README: all listed values are machine-learned estimates of what the stated method would give and should not be cited as calculations or measurements. Some random noise has been added.

With the ML-predicted DFT (r2SCAN) functional, the segregation energy per atom (most stable interface position minus a position inside the semiconductor) for interstitial lithium sitting between the CuAl film and the silicon(110) surface (remark: an idealized interface) works out to -1.2 eV.
What does ML-predicted hybrid DFT (HSE06) give for the Eb (positive means attraction) for neutral pair from neutral constituents of the titanium–yttrium complex (Ti_i–Y_In) in zinc-blende InP? about 1.0 eV.
If ML-predicted hybrid DFT (HSE06) is used for a vacancy of Ge next to Ga on Ge's site in rutile GeO2 (P42/mnm), the resulting E_bind (> 0 is attractive) for neutral defects is about -0.7 eV.
ML-predicted DFT (r2SCAN) predicts the energy of segregation (dopant at the optimal interface site minus dopant in the semiconductor) for the S_i defect at the rhodium (fcc)/silicon(111) interface (remark: an idealized interface) to be -2.1 eV.
Here the binding energy (positive if they attract) (between neutral defects) for Ni on Ti's site next to P on O's site in tetragonal SrTiO3 (I4/mcm) is given by ML-predicted hybrid DFT (HSE06) as 2.15 eV.
Entry for a complex of a substitutional carbon impurity at the zinc site and a substitutional silicon impurity at the zinc site in wurtzite ZnO (P63mc): ML-predicted hybrid DFT (HSE06) association energy for neutral pair from neutral constituents (energy released on pairing) = -0.4 eV.
In ML-predicted hybrid DFT (HSE06), the interstitial binding energy (relative to the existing neutral cluster and a distant neutral interstitial, positive if bound) associated with α-Ge containing a single chromium interstitial attached to the dopant-decorated vacancy Sn3V is about 1.97 eV.
Q: What is the ML-predicted hybrid DFT (HSE06) sequential binding energy (energy with which the preformed neutral cluster holds one further neutral interstitial) for an extra boron atom between lattice sites added to the Ga4V cluster in diamond cubic silicon (Fd-3m)? A: 3.7 eV.
For the segregation energy per atom (most stable interface position minus a position inside the semiconductor) of nickel germanide (MnP type) on silicon(110) with magnesium substituting for Si at the interface (remark: an idealized interface), ML-predicted DFT (r2SCAN) yields -3.3 eV.
Applied to gold(111) on niobium disilicide (11-21) (C40 structure) with 4.3e14 fluorine atoms per square centimetre where the two meet (remark: this method has passed no lab check, and failed one on pairs that react), ML-predicted r2SCAN+rVV10 gives the relaxed adhesion energy (work per area to split the interface, minimized over which surface keeps the impurity) as about 1.32 J m-2.
The table lists the ML-predicted hybrid DFT (HSE06) association energy (isolated defects minus complex) for neutral pair from neutral constituents for the complex formed by S on a lattice site and an interstitial B atom in silicon (Si) as about 2.8 eV.
The predicted impurity-modified work of separation for an interface holding fluorine at 6.9 atoms per nm² between scandium(0001) and vanadium monoboride (111) (CrB structure) (remark: not checked against measurements), using ML-predicted DFT (r2SCAN), is 2.6 J m-2.
The table lists the ML-predicted DFT (r2SCAN) interface segregation energy for antimony at a site normally held by Si at the interface of ScAg on silicon(110) (remark: an idealized interface) as -1.3 eV.
What does ML-predicted DFT (r2SCAN) give for the relaxed work of separation of sodium(110) deposited over 1.0e15 nitrogen atoms per square centimetre on B-terminated zirconium diboride (0001) (aluminium diboride structure) (remark: not checked against measurements)? 0.7 J m-2.
Using ML-predicted DFT (r2SCAN), we find that the work of separation (relaxed, with the impurity staying on whichever surface gives the lower energy) for the palladium(111)/zirconia(110) (polar orthorhombic hafnia structure) junction incorporating a sheet density of 6.7e14 zirconium atoms per cm² (remark: not checked against measurements) is about 1.8 J m-2.
In the case of a Ru–Sn defect pair (RuSi–SnSi) in zinc-blende Si0.5Ge0.5 (F-43m, No. 216, ordered alloy), the binding energy Eb (isolated defects minus complex) for neutral defects from ML-predicted hybrid DFT (HSE06) is 0.2 eV.
